ML estimates for materials that may not exist

We ran ML-DFT-HSE06 on Y3Hf3In2N9 (Cmcm, #63) and found that its high-frequency dielectric constant is 7.7. When a (112)-oriented HfNi2 surface (I4/mmm, #139) is calculated with ML-DFT-r2SCAN, the work function Φ is 3.9 eV. We ran ML-r²SCAN+rVV10 on BaPbOTe (Pnma, #62) and found that its elastic shear modulus is 18 GPa. When Pnma PtSi(100) on I-4 Cu2ZnSnS4(001) is calculated with ML-r²SCAN+rVV10 (remark: this method failed a lab check), the interfacial work of separation is 1.8 J/m2. When a (01-1)-oriented Zr3Cu5 surface (P1, #1) is calculated with ML-r²SCAN+rVV10, the work function Φ is 4.0 eV. We ran ML-DFT-HSE06 on Bi2CaO3(SO4) (P21, #4) and found that its estimated energy gap is 4.5 eV. When SnZrTe2 (Pm) is calculated with ML-r²SCAN+rVV10, the incompressibility is 42 GPa. We ran ML-r²SCAN on a learned potential's paths on Cl vacancy migration in calcium chloride (Fm-3m, #225) (ion charge: -1, path: the easiest) and found that its migration barrier is 0.4 eV. When Ag2HgGeTe2Se2 (C2, #5) (at 300 K) is calculated with ML-r²SCAN+rVV10, the isotopically pure κ_ph is 0.3 W/mK. When amorphous Ti47B40Sr13 oxide is calculated with ML-DFT-r2SCAN (remark: a learned potential made the glass), the static dielectric constant is 14. We ran ML-r²SCAN with hybrid band edges on an amorphous Sc0.6Mg0.4O1.3/GaN stack (remark: a learned potential made the glass; this method failed a lab check) and found that its electron tunneling barrier is 1.6 eV. When an InGaO3(10-10)/TiO2(112) (I41/amd) stack is calculated with ML-r²SCAN+rVV10 with HSE06 band edges, the E_v(film) - E_v(substrate) is 0.5 eV.